Values estimated by a neural network for known or invented materials (not simulated directly):

PdCr₂Se₄ (palladium chromium selenide) in C2/m, No. 12 by ML-r²SCAN -> solar absorptance α_s (opaque) 55 %
Sb₂HfGa in P6₃/mmc, No. 194 by ML-r²SCAN -> solar absorptance α_s (opaque) 46 %
Dy₃Mn₃Au₈ intermetallic in Immm, No. 71 by ML-r²SCAN -> solar absorptance α_s (opaque) 38 %
Ta₃Ti₇Pt₂Rh₁₂ intermetallic in P4/mmm, No. 123 by ML-r²SCAN -> solar absorptance α_s (opaque) 40 %
YPtMn4 in Cmcm by ML-r²SCAN -> solar absorptance α_s (opaque) 44 %
La₈Al₂In₁₂Pd₂Au in P2₁2₁2₁, No. 19 by ML-r²SCAN -> solar absorptance α_s (opaque) 41 %
YSc₅Ba₆ intermetallic in Immm, No. 71 by ML-r²SCAN -> solar absorptance α_s (opaque) 44 %
ErHf3P2 in C2/m by ML-r²SCAN -> solar absorptance α_s (opaque) 49 %
YMnAg intermetallic in Imma, No. 74 by ML-r²SCAN -> solar absorptance α_s (opaque) 40 %
Ag₃Au₈Al₂ intermetallic in Cmmm, No. 65 by ML-r²SCAN -> solar absorptance α_s (opaque) 19 %
PdCuAgBi in F-43m by ML-r²SCAN -> solar absorptance α_s (opaque) 39 %
ZrCu₃Zn intermetallic in P2₁/m, No. 11 by ML-r²SCAN -> solar absorptance α_s (opaque) 37 %